Surrogate-model predictions

ML-estimated r²SCAN+rVV10 gives hexagonal PtSn(10-10) on top of orthorhombic BaB2Se6(001) (remark: this method failed a lab check: work of separation) a work of separation W_sep of 0.42 J/m^2.
ML-estimated r²SCAN+rVV10 predicts that cementite-type Cr3C(001) on top of orthorhombic Ru4Si3(001) has a work of separation W_sep of 5.05 J/m^2.
ML-estimated r²SCAN+rVV10 gives orthorhombic Sc2Te3(001) on top of cubic GaAs(110) a work of separation W_sep of 1.03 J/m^2.
ML-estimated r²SCAN+rVV10 predicts that hexagonal PtSb(10-10) on top of hexagonal Zr5Al3C(10-10) has a work of separation W_sep of 2.98 J/m^2.